Surrogate-model predictions for possibly hypothetical materials (not simulated directly).

Formula; Space group; Method; σ_abs/V for a small spherical nanoparticle in water at λ = 400–700 nm [μm²/μm³]
TaRh2Pt; I-4m2; ML-r²SCAN; 7.0